Estimates for ideal, clean interfaces

## fcc Al(100) on a D03 Fe3Si(111) substrate
ML-estimated r2SCAN+rVV10 results
work of separation W_sep: 3.44 J m⁻²

## bcc V(100) on a tetragonal Rb2HgO2(001) substrate
ML-estimated r2SCAN+rVV10 results
remark: this method failed a lab check: work of separation
work of separation W_sep: 0.28 J m⁻²

## F-43m NiMnSb(100) on Pnnm CaCl2(100)
ML-estimated r2SCAN+rVV10 results
remark: this method failed a lab check: work of separation
work of separation W_sep: 0.73 J m⁻²

## B2 TiTc(111) on a cubic ScS(100) substrate
ML-estimated r2SCAN+rVV10 results
work of separation W_sep: 2.64 J m⁻²

## MgGa2O4(001) covered by Li(110)
ML-estimated r2SCAN+rVV10 results
remark: this method failed a lab check: a work of adhesion's change between two substrates
work of separation W_sep: 1.49 J m⁻²

## P63/mmc C(0001) on Pnma LaBO3(100)
ML-estimated r2SCAN+rVV10 results
remark: this method failed a lab check: work of separation
work of separation W_sep: 0.33 J m⁻²

## hexagonal Hf5Si3(10-10) on an orthorhombic ZnSb(100) substrate
ML-estimated r2SCAN+rVV10 results
remark: this method failed a lab check: work of separation
work of separation W_sep: 2.46 J m⁻²

## Fd-3m PrMg2(111) on Fm-3m CaTe(100)
ML-estimated r2SCAN+rVV10 results
remark: this method failed a lab check: work of separation
work of separation W_sep: 0.79 J m⁻²